Crystal  Space group  System  Functional  Remark  Result
K2LiAlP2  Ibam  V_P, at the chemical potential limit most favorable to the defect  ML-r2SCAN with HSE06 band edges  further charges may be stable  formation energy with Fermi level in mid gap 1.0 eV
Na4Zn10Sn5Sb6Te5  R-3m  Sn vacancy, in the growth that favours it most  ML-r2SCAN+rVV10 with HSE06 band edges  further charges may be stable  formation energy with Fermi level in mid gap 0.9 eV
Mg2GeO4  Pnma  N_i  an ML model of the study of a defect (r2SCAN, against HSE06's band edges)  further charges may be stable  defect's formation energy in mid-gap, under the growth that favours it 5.8 eV
Mg4Se3S  Pmn21  I on Se's site, in the growth that favours it most  ML-r2SCAN+rVV10 with HSE06 band edges  further charges may be stable  formation energy with Fermi level in mid gap -0.1 eV
CaLaCrTiO6  Cm  As_i  an ML model of the study of a defect (r2SCAN, against HSE06's band edges)  further charges may be stable  defect's formation energy in mid-gap, under the growth that favours it 5.8 eV
Sr2GaAlSe5  Cmc2_1  Si_Ga, at the chemical potential limit most favorable to the defect  ML-r2SCAN+rVV10 with HSE06 band edges  further charges may be stable  formation energy with Fermi level in mid gap 0.6 eV
Cd2SeS  P3m1  Fe_Cd, at the chemical potential limit most favorable to the defect  ML-r2SCAN+rVV10 with HSE06 band edges  further charges may be stable  formation energy with Fermi level in mid gap 0.3 eV
MgB2C2  Cmce  H_i, at the chemical potential limit most favorable to the defect  ML-r2SCAN with HSE06 band edges  further charges may be stable  formation energy with Fermi level in mid gap 1.4 eV